Values estimated by a neural network for known or invented materials (not simulated directly)

Be/HfSiO4 interface by ML-DFT-r2SCAN (remark: a learned potential made the glass; this method failed a lab check) => eWF 3.90 eV
AlRu/SiO2 interface by ML-DFT-r2SCAN (remark: a learned potential made the glass; this method failed a lab check) => eWF 4.03 eV